These calculated values have been blurred a little, so none is exact

At the approximate HSE06 hybrid DFT level, Mg on Al's site next to a vacancy of Al in α-Al2O3 [R-3c] (remark: Mg_Al–v_Al(+1) can rearrange into a lower defect; the host may rearrange around Mg_Al–v_Al(+1); Mg_Al–v_Al can rearrange into a lower defect; v_Al(+2) can rearrange into a lower defect; the host may rearrange around v_Al(+2); v_Al can rearrange into a lower defect) shows a binding energy of the complex for (Mg_Al–Va_Al)⁺¹ formed from Mg_Al⁻¹ + Va_Al⁺² (energy released on pairing) of 1.05 eV. According to approximate HSE06 hybrid DFT, an As–Li defect pair (As_N–Li_Ga) in wurtzite GaN [P6₃mc] (remark: As_N–Li_Ga can rearrange into a lower defect) has a binding energy of the complex for (As_N–Li_Ga)⁻¹ formed from As_N⁰ + Li_Ga⁻¹ (energy released on pairing) of 1.22 eV. According to approximate HSE06 hybrid DFT, H at an interstitial site (Hᵢ) in 2H-MoS₂ [P6₃/mmc] has an ε(-1/0) − Ev of 1.17 eV. According to approximate HSE06 hybrid DFT, a N–Zr defect pair (N_O–Zr_Sc) in cubic Sc₂O₃ [Ia3̄] has a binding energy of the complex for (N_O–Zr_Sc)⁻² formed from N_O⁻¹ + Zr_Sc⁻¹ (energy released on pairing) of 0.19 eV. At the approximate HSE06 hybrid DFT level, N on O's site next to interstitial Cu in α-quartz SiO2 [P3221] shows a binding energy of the complex for p-type limit, EF = Ev (energy released on pairing) of -0.61 eV. According to approximate HSE06 hybrid DFT, a Sn–F defect pair (Sn_In–Fᵢ) in monoclinic InGaZnO₄ [P2/m] (ordered mixed crystal) (remark: Sn_In–F_i(+1) is lower with its parts further apart; the host may rearrange around Sn_In–F_i(+1); Sn_In–F_i can rearrange into a lower defect; F_i can rearrange into a lower defect) has a binding energy of the complex for (Sn_In–Fᵢ)⁺¹ formed from Sn_In⁺¹ + Fᵢ⁰ (energy released on pairing) of -0.35 eV. At the approximate HSE06 hybrid DFT level, interstitial H next to interstitial H in diamond cubic Si [Fd-3m] shows a binding energy of the complex for (Hᵢ–Hᵢ)⁰ formed from Hᵢ⁻¹ + Hᵢ⁺¹ (energy released on pairing) of 1.92 eV. According to approximate HSE06 hybrid DFT, O on C's site next to P on C's site in 4H-SiC [P63mc] has a binding energy of the complex for n-type limit, EF = Ec (energy released on pairing) of 1.44 eV.